ML-r²SCAN gives rhombohedral Mg12B3P3W2N20 (#148) a shear modulus of 110 GPa.